compound & symmetry & theory & phonon-limited resistivity at 300 K [μΩ cm] \\
\hline
monoclinic Er$_{4}$Si$_{6}$Ir$_{10}$Pt$_{36}$Rh$_{9}$ & C2/m & ML-DFT (r2SCAN) & 56 \\
orthorhombic AuBaGe$_{2}$ & Cmcm & ML-PBEsol with spin–orbit coupling & 36.8 \\
orthorhombic Mn$_{4}$Rh$_{4}$Dy$_{3}$ & Immm & ML-DFT (r2SCAN) & 72 \\
Ni2N & P6/m & ML-DFT (r2SCAN) & 39.1 \\
hexagonal Al$_{3}$SiAg$_{3}$SbAu$_{4}$ & P$\bar{6}$2m & ML-DFT (PBEsol) & 18.3 \\
HfFeSi3 & C2221 & ML-DFT (r2SCAN) & 53 \\
CsCl-type CdNd & - & ML-DFT (r2SCAN) & 49 \\
monoclinic AuSi$_{31}$ & Cm & ML-DFT (r2SCAN) & 75 \\
cubic ZnCu & Pm$\bar{3}$m & ML-DFT (PBEsol) & 4.03 \\
tetragonal Ti$_{3}$Se$_{2}$ & I4/mmm & ML-PBEsol with spin–orbit coupling & 33.3 \\
monoclinic Au$_{3}$Ag$_{4}$Mg$_{2}$ & C2/m & ML-DFT (r2SCAN) & 5.0 \\
tetragonal Pt$_{2}$Pd$_{6}$Mg & P4$_{2}$/mnm & ML-DFT (r2SCAN) & 17.4 \\